Pm-3m SrZrO3(110) on P21/c La2SiO5(10-1) was studied in ML-r2SCAN+rVV10 (remark: this method failed a lab check), where its work of separation equals 1.57 J m-2.

Within ML-r2SCAN+rVV10 with HSE06 band edges, F-43m CdSe(100) on P4mm BaTiO3(110), fit 2 is found to have a ΔE_v (CdSe relative to BaTiO3) of 1.77 eV.

The neutral Vac_Sr defect in LiPSrSi in P4mm, no. 99 (μ_Sr at the Sr-rich limit) was studied in ML-r2SCAN meta-GGA, where its formation enthalpy equals 3.66 eV.

Zr6IrTe2 in P-62m, no. 189 was studied in ML-r2SCAN meta-GGA, where its B_0 equals 125 GPa.

melt-quenched amorphous AsSeS (atomic ratio As:Se:S = 14:41:45) was studied in ML-r2SCAN with HSE06's shift (remark: a learned potential made the glass; this method failed a lab check), where its estimated Tauc gap equals 1.79 eV.

Within ML-HSE06 hybrid DFT, HfTiBi in Pnma, no. 62 is found to have an estimated energy gap of 0.00 eV.

AlCoB3 in Cmcm was studied in ML-DFT (PBEsol), where its E_f equals -0.21 eV per atom.

The neutral Vac_Se defect in Ra3CaSb2Se9 in P-3m1, no. 164 (μ_Se at the Se-rich limit) was studied in ML-r2SCAN meta-GGA, where its formation enthalpy equals 0.44 eV.

melt-quenched amorphous Hf16.9Al12.3Mg9.2O61.5 was studied in ML-r2SCAN+rVV10 (remark: a learned potential made the glass), where its formation energy relative to the pure elements equals -3.43 eV per atom.

Within ML-r2SCAN, with HSE06's ε∞, NiFeAs4O8 in P-4b2, no. 117 is found to have an ε(0) of 8.7.

NaLiAs2S4 in P1 was studied in ML-HSE06 hybrid DFT, where its estimated energy gap equals 2.01 eV.

Y14Lu2Hf7SnO40 in Pnma, no. 62 was studied in ML-HSE06 hybrid DFT, where its ε(0) equals 19.1.

Within ML-DD-RSH-CAM, the Vac_O defect in Sr3MgNb2O9 in P-3m1, no. 164 (remark: further charges may be stable) is found to have an ε(+/0) − E_v of 4.86 eV.

Within ML-r2SCAN meta-GGA, SrNbIr in P4/nmm is found to have an unscreened plasma frequency of 3.56 eV.

Within ML-r2SCAN with HSE06 band edges, the S_i defect in La2EuS4 in I-42d, no. 122 (remark: further charges may be stable) is found to have an ε(+/0) − E_v of 0.35 eV.

F-43m BP(110) on Fd-3m Ge(100) was studied in ML-r2SCAN+rVV10 with HSE06 band edges, where its ΔE_v (BP relative to Ge) equals -0.86 eV.